ML-DFT-r2SCAN predicts that Ba1 La1 Nb1 O5 (P-1, triclinic) has a hole effective mass of 4.5 m_0.